Learned estimates of DFT results for possibly hypothetical materials (not first-principles results).

ML-HSE06 run on hexagonal KBa2RuNb2O9 (P6_3/mmc) finished: predicted E_gap = 1.07 eV
ML-DD-RSH-CAM run on orthorhombic aluminum vanadate (Fmmm) finished: predicted E_gap = 6.19 eV
ML-HSE06 run on Na2LiTaNb2O6 (P21) finished: predicted E_gap = 2.31 eV
ML-HSE06 run on RbNaMg11O10F4 (P-3m1) finished: predicted E_gap = 5.54 eV
ML-HSE06 run on Cu2In2SeS6 (Cc) finished: predicted E_gap = 1.31 eV
ML-HSE06 run on Pb2Si15O32 (P1) finished: predicted E_gap = 5.92 eV
ML-HSE06 run on hexagonal SrNi2N2 (P6_3/mmc) finished: predicted E_gap = 0.34 eV
ML-HSE06 run on trigonal La2Pd6B (P-3m1) finished: predicted E_gap = 0.00 eV
ML-HSE06 run on Sr4FeSbO8 (Cmmm) finished: predicted E_gap = 3.58 eV
ML-HSE06 run on At2Br (C2) finished: predicted E_gap = 1.73 eV
ML-HSE06 run on CaAl2O4 (I41/amd) finished: predicted E_gap = 6.32 eV
ML-HSE06 run on orthorhombic Ti4ZnN2 (Cmcm) finished: predicted E_gap = 0.00 eV